Approximate values from a learned model for possibly hypothetical materials

[ML-r2SCAN with HSE06 band edges] TiH₂/diamond (111) Schottky contact (remark: this method failed a lab check): electron barrier = 4.15 eV
[ML-r2SCAN with HSE06 band edges] ZrAg/AlGaSb₂ (110) Schottky contact (remark: this method failed a lab check): electron barrier = 0.34 eV
[ML-r2SCAN with HSE06 band edges] TaNi₂/InAs (001) Schottky contact (remark: this method failed a lab check): electron barrier = -0.31 eV
[ML-r2SCAN with HSE06 band edges] SrSi/α-Ga₂O₃ (0001) Schottky contact (remark: this method failed a lab check): electron barrier = -0.06 eV
[ML-r2SCAN with HSE06 band edges] ScNiSi on AlN(10-10) (remark: this method failed a lab check): electron barrier = 2.65 eV
[ML-r2SCAN with HSE06 band edges] HfAl3 on O-terminated diamond(110) (remark: this method failed a lab check): electron barrier = 2.99 eV
[ML-r2SCAN with HSE06 band edges] ScRh/AlGaAs₂ (110) Schottky contact (remark: this method failed a lab check): electron barrier = 0.72 eV
[ML-r2SCAN with HSE06 band edges] Au3Cu on AlGaN2(0001) (remark: this method failed a lab check): electron barrier = 1.67 eV
[ML-r2SCAN with HSE06 band edges] LaB6 on Si(001) (remark: this method failed a lab check): electron barrier = 0.42 eV
[ML-r2SCAN with HSE06 band edges] Mo3Ga on β-Ga2O3(100) (remark: this method failed a lab check): electron barrier = 0.44 eV
[ML-r2SCAN with HSE06 band edges] NiAs/Ga₂AsSb (001) Schottky contact (remark: this method failed a lab check): electron barrier = 0.21 eV
[ML-r2SCAN with HSE06 band edges] W₅Si₃/GaAs (110) Schottky contact (remark: this method failed a lab check): electron barrier = 0.58 eV
[ML-r2SCAN with HSE06 band edges] ErPt₂/AlP (110) Schottky contact (remark: this method failed a lab check; 4f levels left out): electron barrier = 0.70 eV
[ML-r2SCAN with HSE06 band edges] Lu₅Si₃/Si (001) Schottky contact, with As segregation (remark: this method failed a lab check): electron barrier = 0.17 eV
[ML-r2SCAN with HSE06 band edges] Ta2AlC on O-terminated diamond(001) (remark: this method failed a lab check): electron barrier = 3.27 eV
[ML-r2SCAN with HSE06 band edges] TaRh₃/AlN (0001) Schottky contact (remark: this method failed a lab check): electron barrier = 3.25 eV